# Properties predicted by machine learning for real and hypothetical materials

Task: estimate the ML-r²SCAN+rVV10 result for CoAl(110)/anatase-structured TiO₂(101) (remark: this method failed a lab check).
Answer: separation work 1.09 J/m²

Task: estimate the ML-DFT-r2SCAN result for La2TiN3H (Immm).
Answer: ΔEf -1.53 eV/atom

Q: What does ML-r²SCAN+rVV10 give for amorphous Y54Zr46 oxide (remark: a learned potential made the glass)?
A: The elastic modulus (E) is 126 GPa.

Task: estimate the ML-DFT-r2SCAN result for Ca3RuF6 (I4/mmm) (at 300 K).
Answer: κL (isotopically pure) 4.6 W m-1 K-1

Task: estimate the ML-HSEsol result for In₂As₂S₆ (Cmc2₁).
Answer: electronic dielectric constant 9.2

Task: estimate the ML-r²SCAN+rVV10 with HSE06 band edges result for 1L PbI₂ in contact with HfSiS (remark: this method failed a lab check).
Answer: Schottky barrier to the conduction band 0.48 eV

Q: What does ML-r²SCAN+rVV10 with HSE06 band edges give for monolayer PtSe2 on WSi2(110) (remark: this method failed a lab check)?
A: The Schottky barrier to the conduction band is 0.91 eV.

Task: estimate the ML-r²SCAN with HSE06 band edges result for a Hᵢ center in ordered Ge₀.₅Si₀.₅S₂ (I4̄) (in the growth that favours it most) (remark: further charges may be stable).
Answer: midgap formation energy 1.35 eV